Estimated by a model fitted to DFT

Calculations on a LaB6(111) (Pm-3m)/Ti2O(0001) (P-3m1) stack with ML-r2SCAN+rVV10 yield an ideal work of separation (W_sep) of 4.03 J/m^2.